Compound  Symmetry  Case  Theory  Remark  Result
SiO$_{2}$/HfO$_{2}$ (amorphous, oxide dipole layer with La/C = 75/25)  -  -  ML-DFT (r2SCAN)  a learned potential made the glass; this method failed a lab check; the HfO2 is largely crystalline  ΔVt -0.615 V
TaPd$_{3}$/AlSb (001) interface  -  -  ML-DFT (r2SCAN)  -  specific interface energy γ$_{i}$ 0.05 J m⁻²
TiAlTaO$_{6}$  No. 102  -  ML-r2SCAN+U  -  incompressibility 241 GPa
amorphous silicon tantalum oxide (Ta/(Si+Ta) = 0.17)  -  -  ML-r2SCAN+rVV10  a learned potential made the glass  ΔE$_{form}$ -2.98 eV/atom
TaN (10-11) (P-62m) deposited on Co$_{2}$Si (100) (Pnma), fit 2  -  -  ML-r2SCAN+rVV10  this method failed a lab check  interface separation energy 4.13 J m⁻²
AlP$_{0.4375}$As$_{0.5625}$–Ga$_{0.5625}$In$_{0.4375}$P heterointerface, pseudomorphic on AlP$_{0.625}$Sb$_{0.375}$(001)  -  -  ML-HSE06+SOC  this method failed a lab check  barrier height for holes going from AlAs$_{0.5625}$P$_{0.4375}$ to In$_{0.4375}$Ga$_{0.5625}$P -0.23 eV
Sr$_{2}$AgIn$_{2}$(413)  No. 38  -  ML-DFT (r2SCAN)  -  surface formation energy 0.63 J m⁻²
La$_{6}$Al$_{11}$TaO$_{28}$  No. 5  -  ML-DFT (r2SCAN)  -  static ε$_{r}$ 14.0
Lu(SeO3)F  P21/m  interstitial H  ML-DD-RSH-CAM  further charges may be stable  charge-state transition level (+/0) referenced to the VBM 4.17 eV
PdIr$_{2}$Fe$_{6}$  No. 12  -  ML-DFT (r2SCAN)  -  enthalpy of formation -0.09 eV/atom
TiIn$_{6}$WO$_{14}$  No. 146  -  ML-DFT (r2SCAN)  -  effective mass of holes 6.0 m₀
SnSb$_{2}$Te$_{4}$ (0001) (R-3m) grown on LaOF (001) (P4/nmm), fit 2  -  -  ML-r2SCAN+rVV10 with HSE06 band edges  -  barrier height for holes going from SnSb$_{2}$Te$_{4}$ to LaOF 2.26 eV